Estimates for ideal, clean interfaces

| Compound | Functional | Remark | Work of separation [J/m²] |
|---|---|---|---|
| C2/m Ni3Sn4(001) on F-43m NbRuSb(100) | surrogate r2SCAN+rVV10 | this method failed a lab check: work of separation | 2.31 |
| R-3m YOF(0001) on Fd-3m Ag2MoO4(111) | surrogate r2SCAN+rVV10 | - | 0.6 |
| Im-3m Ir3Ge7(110) on P3121 GeO2(10-11) | surrogate r2SCAN+rVV10 | this method failed a lab check: work of separation | 1.62 |
| PtCoO2(01-12)/iron platinum (101) | surrogate r2SCAN+rVV10 | - | 2.59 |
| P-4m2 Ga2AsP(112) [zincblende (110)] on I41/amd HfSiO4(101) | surrogate r2SCAN+rVV10 | - | 0.64 |
| Fm-3m RbF(100) on Im-3 IrP3(100) | surrogate r2SCAN+rVV10 | - | 0.26 |
| Fm-3m LaSb(100) on Pnna GeAsSe(001) | surrogate r2SCAN+rVV10 | this method failed a lab check: work of separation | 0.43 |
| C2/c NdNbO4(010) on P-4m2 InGaP2(100) [zincblende (110)] | surrogate r2SCAN+rVV10 | - | 0.48 |
| cubic cadmium selenide (111)A/zinc metagermanate (0001) | surrogate r2SCAN+rVV10 | - | 0.61 |
| P-6m2 TaN(11-20) on P4/nmm PrOBr(001) | surrogate r2SCAN+rVV10 | this method failed a lab check: work of separation | 0.62 |
| Fd-3m C(110) on P4/nmm NdOBr(001) | surrogate r2SCAN+rVV10 | - | 0.23 |
| tungsten disilicide (001)/Fe3Al2Si4(021) | surrogate r2SCAN+rVV10 | - | 3.26 |